Q: What does ML-r2SCAN+rVV10 give for 2L-Mn3Te4 (remark: this method failed a lab check)?
A: The reversible work of separation per unit interface area is 0.505 J/m².

Q: What does ML-r²SCAN give for a neutral Bi vacancy in BiScTeO6 in P312 (Bi-rich)?
A: The energy of formation is 7.65 eV.

Q: What does ML-r²SCAN give for glassy Sn15Ge13Se72 (at.%) (remark: a learned potential made the glass)?
A: The total dielectric constant (electronic + ionic) is 10.9.

Q: What does ML-r²SCAN give for amorphous Sb26P8Se66 (remark: a learned potential made the glass)?
A: The total dielectric constant (electronic + ionic) is 21.8.

Task: estimate the ML-r2SCAN+rVV10 result for Bi3 Ca1 Ga1 Pd3 in Pm.
Answer: ΔHf -0.47 eV per atom

Q: What does ML-r²SCAN give for a (10-1)-oriented O6 Sb1 Sr2 Y1 surface in P2_1/c (from the bulk band edges)?
A: The ionization potential is 6.30 eV.

Q: What does ML-HSE06 + SOC give for the ZnSe/Cd0.0625Mg0.9375S0.6875Se0.3125 heterojunction, coherently strained to (001)-oriented GaAs (remark: this method failed a lab check)?
A: The valence band offset (ZnSe relative to Cd0.0625Mg0.9375S0.6875Se0.3125) is 1.10 eV.

Q: What does ML-r2SCAN with HSE06's shift give for glassy (Ta2O5)0.72(Y2O3)0.28 (remark: a learned potential made the glass; this method failed a lab check)?
A: The estimated Eg (Tauc) is 4.80 eV.